{"formula": "1L-SnSe/titanium diselenide", "xc": "ML-r2SCAN+rVV10", "ideal work of separation (unrelaxed) [J/m2]": 0.4}
{"formula": "rhombohedral Ac2H4Se", "sg": "R-3m", "case": "(12-32) face, from the bulk band edges", "xc": "ML-HSE", "ionization potential (IP) [eV]": 5.1}
{"formula": "rhombohedral Y2Mg7 intermetallic", "sg": "R-3m", "xc": "ML-r2SCAN+rVV10", "average linear thermal expansion coefficient at room temperature [ppm/°C]": 16}
{"formula": "vanadium dihydride (111)/hafnium oxide (001) (Pbca)", "xc": "ML-r2SCAN+rVV10 with HSE06 band edges", "remark": "this method failed a lab check", "E_c − E_F at the interface [eV]": 1.7}
{"formula": "melt-quenched amorphous 82.4WO3-12.9Al2O3-4.7B2O3 (mol%)", "xc": "ML-r²SCAN", "remark": "a learned potential made the glass", "static dielectric constant ε_0": 8}
{"formula": "triclinic C15H10Ge2O", "sg": "P-1", "xc": "ML-r2SCAN+rVV10", "m_e* [mₑ]": 5}
{"formula": "orthorhombic Zr2Ag intermetallic", "sg": "Pnma", "xc": "ML-r²SCAN", "predicted energy band gap [eV]": 0.0}
{"formula": "interface between sodium(110) and molybdenum dioxide (010)", "xc": "ML-r2SCAN+rVV10", "remark": "this method failed a lab check", "W_sep [J/m2]": 1.5}